Surrogate-model predictions

monoclinic HfO2, one Zr atom in place of a host Hf atom and Fe at a site normally held by Hf on neighbouring sites; ML-estimated HSE06; binding energy with pair and constituents neutral: 0.03 eV
silicon, extra, interstitial K atom beside interstitial H; ML-estimated HSE06; pair binding energy for a Fermi level at the valence band's top: -0.25 eV
monoclinic ZrO2 (P21/c), nearest-neighbour pair of In on the Zr sublattice and one Te atom in place of a host O atom; ML-HSE06; binding energy (positive if they attract) (In_Zr(-1) + Te_O(+4) → In_Zr–Te_O(+3)): 1.66 eV
wurtzite GaN, substitutional F on the N site and the Sn-on-Ga substitution on neighbouring sites; surrogate HSE06; binding energy (positive if they attract) (Fermi level at mid-gap): -1.06 eV
4H-SiC, Mg on Si's site next to Sr on Si's site; ML-HSE06; binding energy (positive if they attract) (Mg_Si(-1) + Sr_Si(0) → Mg_Si–Sr_Si(-1)): 0.85 eV
InGaZnO4 (P2/m), Ta in place of one Ga atom next to substitutional Y on the In sublattice, an ordered alloy; ML-estimated HSE06; stabilization energy of the pair in Ta_Ga(+2) + Y_In(0) → Ta_Ga–Y_In(+2): 0.14 eV
corundum (Al2O3), Fe on the Al site next to a vacancy on the O site; ML-predicted HSE06; energy gain upon Fe_Al(0) + v_O(0) → Fe_Al–v_O(0): 1.69 eV
2H-MoS2 (P63/mmc), Li_Mo-Zr_Mo complex; surrogate HSE06; binding energy (positive if they attract) (Li_Mo(0) + Zr_Mo(-2) + h⁺ → Li_Mo–Zr_Mo(-1)): 1 eV